These calculated values have been blurred a little, so none is exact

approximate HSE06 hybrid DFT predicts that a H interstitial defect complexed with Si incorporated on the Hf sublattice in monoclinic HfO$_{2}$ has an E$_{bind}$ (> 0 is attractive) for Si$_{Hf}^{×}$ + H$_{i}^{•}$ -> (Si$_{Hf}$–H$_{i}$)$^{•}$ of 0.72 eV.

approximate HSE06 hybrid DFT gives a titanium–oxygen divacancy in tetragonal SrTiO$_{3}$ (remark: sensitive to the host's soft mode; the perfect host can distort, which the reference lacks; v_Ti can rearrange into a lower defect) an E$_{bind}$ (> 0 is attractive) for E$_{F}$ = E$_{v}$ + E$_{g}$/2 of 1.06 eV.

approximate HSE06 hybrid DFT predicts that Ti incorporated on the Hf sublattice complexed with Al incorporated on the Si sublattice in zircon-type HfSiO$_{4}$ has an E$_{bind}$ (> 0 is attractive) for Al$_{Si}$′ + Ti$_{Hf}$′ -> (Al$_{Si}$–Ti$_{Hf}$)′′ of -0.2 eV.

approximate HSE06 hybrid DFT gives vanadium incorporated on the Si sublattice complexed with Sc incorporated on the Si sublattice in 4H-SiC an E$_{bind}$ (> 0 is attractive) for Sc$_{Si}$′ + vanadium$_{Si}^{×}$ -> (Sc$_{Si}$–vanadium$_{Si}$)′ of 0.15 eV.

approximate HSE06 hybrid DFT predicts that Zr incorporated on the Si sublattice complexed with Mg incorporated on the Si sublattice in alpha-quartz SiO$_{2}$ has an E$_{bind}$ (> 0 is attractive) for Mg$_{Si}$′′ + Zr$_{Si}^{×}$ -> (Mg$_{Si}$–Zr$_{Si}$)′′ of -0.34 eV.

approximate HSE06 hybrid DFT gives a H interstitial defect complexed with Ta incorporated on the Zr sublattice in monoclinic ZrO$_{2}$ an E$_{bind}$ (> 0 is attractive) for Ta$_{Zr}^{•}$ + H$_{i}$′ -> (Ta$_{Zr}$–H$_{i}$)$^{×}$ of 0.84 eV.

approximate HSE06 hybrid DFT predicts that a Be interstitial defect complexed with Cd incorporated on the Ga sublattice in wurtzite GaN (P6$_{3}$mc, no. 186) has an E$_{bind}$ (> 0 is attractive) for n-type limit, E$_{F}$ = E$_{c}$ of 1.76 eV.

approximate HSE06 hybrid DFT gives substitutional Al complexed with substitutional Al in c-Si an E$_{bind}$ (> 0 is attractive) for E$_{F}$ = E$_{v}$ + E$_{g}$/2 of 0.03 eV.

approximate HSE06 hybrid DFT gives La incorporated on the Hf sublattice complexed with F incorporated on the O sublattice in HfZrO$_{4}$ (Pc, no. 7) (ordered mixed crystal) an E$_{bind}$ (> 0 is attractive) for F$_{O}^{•}$ + La$_{Hf}$′ -> (F$_{O}$–La$_{Hf}$)$^{×}$ of 0.3 eV.

approximate HSE06 hybrid DFT gives S incorporated on the O sublattice complexed with Li incorporated on the Ga sublattice in beta-Ga$_{2}$O$_{3}$ an E$_{bind}$ (> 0 is attractive) for neutral defects of 2.89 eV.

approximate HSE06 hybrid DFT gives F incorporated on the O sublattice complexed with Cl incorporated on the O sublattice in corundum (Al$_{2}$O$_{3}$) (remark: the host may rearrange around Cl_O(-1)) an E$_{bind}$ (> 0 is attractive) for Cl$_{O}$′ + F$_{O}$′ -> (Cl$_{O}$–F$_{O}$)′′ of 1.94 eV.